Surrogate-model predictions for known or invented materials (not calculations).

According to ML-r2SCAN + spin-orbit coupling, S$_2$YNpN$_4$ [P2/m] has a r2SCAN E$_g$ w/ SOC of 0.47 eV.
According to ML-r2SCAN + spin-orbit coupling, SiOSe [I2$_1$2$_1$2$_1$] has a r2SCAN E$_g$ w/ SOC of 3.05 eV.
According to ML-r2SCAN + spin-orbit coupling, NaGa$_3$S$_5$ [P2$_1$/c] has a r2SCAN E$_g$ w/ SOC of 3.11 eV.
At the ML-r2SCAN + spin-orbit coupling level, Sr$_2$CaWO$_6$ [P2$_1$/c] shows a r2SCAN E$_g$ w/ SOC of 3.55 eV.
According to ML-r2SCAN + spin-orbit coupling, GeClF [P1] has a r2SCAN E$_g$ w/ SOC of 3.99 eV.
At the ML-r2SCAN + spin-orbit coupling level, NaAl(NH$_2$)$_4$ [P2$_1$/c] shows a r2SCAN E$_g$ w/ SOC of 3.69 eV.
At the ML-r2SCAN + spin-orbit coupling level, K6CaCl8 [R-3] shows a r2SCAN E$_g$ w/ SOC of 5.87 eV.
According to ML-r2SCAN + spin-orbit coupling, Fr$_2$TlInBr$_6$ [Fm$\bar{3}$m] has a r2SCAN E$_g$ w/ SOC of 1.79 eV.